These calculated values have been blurred a little, so none is exact

Task: estimate the approximate hybrid DFT (HSE06) result for F on O's site next to Zr on Hf's site in monoclinic HfO2 [P21/c].
Answer: pairing energy (energy cost of separating the pair) for n-type limit, E$_{F}$ = E$_{c}$ 0.49 eV